{"formula": "Ir(111) on AlF3(10−10) (rhombohedral trifluoride structure)", "xc": "ML-r2SCAN+rVV10", "remark": "this method failed a lab check", "wetting angle [°]": 153}